Neural-network predictions (not simulated directly):

Compound  Method  Remark  Result
NaTaO3/CaHf0.5Ti0.5O3 on SrTiO3(001)  an ML model of a dielectric-dependent hybrid with spin–orbit coupling  this method failed a lab check  CBO (CaHf₀.₅Ti₀.₅O₃ relative to NaTaO₃) 0.6 eV
PbZr0.25Ti0.75O3/PbSnO3 on LaSc0.5Lu0.5O3(001)  an ML model of a dielectric-dependent hybrid with spin–orbit coupling  this method failed a lab check  CBO (PbSnO₃ relative to PbZr₀.₂₅Ti₀.₇₅O₃) 0.2 eV
K₀.₅Ag₀.₅Ta₀.₇₅Nb₀.₂₅O₃/BiLuO₃ interface, strained to Ba₀.₅Pb₀.₅ZrO₃ (001)  an ML model of a dielectric-dependent hybrid with spin–orbit coupling  this method failed a lab check  CBO (BiLuO₃ relative to K₀.₅Ag₀.₅Ta₀.₇₅Nb₀.₂₅O₃) 1.0 eV
SrHfO₃/PbHfO₃ interface, strained to LSAT (001)  an ML model of a dielectric-dependent hybrid with spin–orbit coupling  this method failed a lab check  CBO (PbHfO₃ relative to SrHfO₃) -2.0 eV
La₀.₅Y₀.₅Al₀.₂₅Sc₀.₇₅O₃/KNb₀.₇₅Ta₀.₂₅O₃ interface, strained to La₀.₅Y₀.₅Al₀.₂₅Sc₀.₇₅O₃ (001)  an ML model of a dielectric-dependent hybrid with spin–orbit coupling  this method failed a lab check  CBO (KTa₀.₂₅Nb₀.₇₅O₃ relative to La₀.₅Y₀.₅Al₀.₂₅Sc₀.₇₅O₃) -3.3 eV
Ca0.5Pb0.5HfO3/Sr0.5Pb0.5HfO3 on BaSn0.5Ge0.5O3(001)  an ML model of a dielectric-dependent hybrid with spin–orbit coupling  this method failed a lab check  CBO (Sr₀.₅Pb₀.₅HfO₃ relative to Ca₀.₅Pb₀.₅HfO₃) -0.4 eV
La₀.₅Y₀.₅Al₀.₅In₀.₅O₃/KSb₀.₇₅Ta₀.₂₅O₃ interface, strained to Sr₀.₅Pb₀.₅TiO₃ (001)  an ML model of a dielectric-dependent hybrid with spin–orbit coupling  this method failed a lab check  CBO (KTa₀.₂₅Sb₀.₇₅O₃ relative to La₀.₅Y₀.₅Al₀.₅In₀.₅O₃) -3.5 eV
Pb₀.₅Ca₀.₅HfO₃/CaTi₀.₇₅Hf₀.₂₅O₃ interface, strained to Ca₀.₅Pb₀.₅Zr₀.₅Sn₀.₅O₃ (001)  an ML model of a dielectric-dependent hybrid with spin–orbit coupling  this method failed a lab check  CBO (CaHf₀.₂₅Ti₀.₇₅O₃ relative to Ca₀.₅Pb₀.₅HfO₃) -1.6 eV